Surrogate-model predictions

P4/mmm FePd(001) on Im-3m Ra(110) | surrogate r²SCAN+rVV10 | work of separation: 2.2 J/m^2
Pm-3m MgPd(111) on Fm-3m NbN(100) | surrogate r²SCAN+rVV10 | work of separation: 1.9 J/m^2
cubic Sc$_{3}$InN(100)/tetragonal Ca$_{2}$ZnN$_{2}$(001) junction | surrogate r²SCAN+rVV10 (remark: this method failed a lab check: work of separation) | work of separation: 1.6 J/m^2
Pt(001) in contact with OsB$_{2}$(210) | surrogate r²SCAN+rVV10 (remark: this method has passed no lab check, and failed one on pairs that react) | work of separation: 4.1 J/m^2
CsCl-type TbZn(110)/α-MoGe$_{2}$(001) junction | surrogate r²SCAN+rVV10 | work of separation: 3.1 J/m^2
α-MoB(001)/rutile RuO$_{2}$(101) junction | surrogate r²SCAN+rVV10 | work of separation: 3 J/m^2
bcc Mo(100)/rhombohedral Sb$_{2}$Te$_{3}$(0001) junction | surrogate r²SCAN+rVV10 (remark: this method failed a lab check: work of separation) | work of separation: 2.7 J/m^2
Pm-3m ScRh3(100) on P-421c Pd4Se(001) | surrogate r²SCAN+rVV10 | work of separation: 4 J/m^2